Task: estimate the ML-r²SCAN result for hexagonal Y3WSn2Al3 (No. 189).
Answer: bulk modulus 86 GPa

Task: estimate the ML-r²SCAN result for tetragonal La8Gd3Al6In (No. 139).
Answer: Fermi-surface rms average of v_F 2.38 ×10⁵ m/s

Task: estimate the ML-r²SCAN result for hexagonal Li5Si (No. 189).
Answer: bulk-to-shear modulus ratio 1.28

Task: estimate the ML-r²SCAN result for tetragonal Sr6Ga3Sn7Sb12Ir9Ru3 (No. 115).
Answer: C_abs/V of a small sphere in water (400–700 nm) 14.2 μm²/μm³

Q: What does ML-r²SCAN give for tetragonal Al3Mn2Co (No. 123)?
A: The current spin polarisation P is 10 %.

Task: estimate the ML-r2SCAN+rVV10 result for triclinic Sc2ZrSb3 (No. 2).
Answer: ρ_0 × λ 24.0 ×10⁻¹⁶ Ω m²

Q: What does ML-r²SCAN give for Co2Ir3Pt2 (Cmmm)?
A: The theoretical density is 18.4 g/cc.

Q: What does ML-r²SCAN give for orthorhombic LiMnTlTe2PbSe3 (No. 19)?
A: The Curie–Weiss θ is -254 K.

Task: estimate the ML-r²SCAN result for monoclinic La8RuAl2 (No. 12).
Answer: ε_2^inter(3 eV) 13.6

Q: What does ML-r²SCAN give for cubic MgRh3 (No. 221)?
A: The v_t is 2.92 km/s.

Q: What does ML-r²SCAN give for tetragonal HfVSiRh2 (No. 115)?
A: The longitudinal acoustic velocity is 5.39 km/s.

Task: estimate the ML-r2SCAN+rVV10 result for P213 PdGa(100) on R-3c Zr3O(10-11).
Answer: minimum interfacial distance 2.51 Å